formula  symmetry  functional  result
ordered Ba3Ga0.75In1.25  Ia-3d  ML-HSE06+D3  estimated electronic band gap 0.00 eV
Ca2Zr2ScSi4Pd  Cmme  ML-r²SCAN  estimated electronic band gap 0.00 eV
Sc3ZrB8  P6/mmm  ML-r²SCAN  ρ(300 K) 8.9 μΩ·cm
Sr4Ta6O19  I23  ML-r²SCAN, quasi-harmonic to first order  mean linear thermal expansion coefficient at 300 K from r2SCAN 7.5 10⁻⁶/K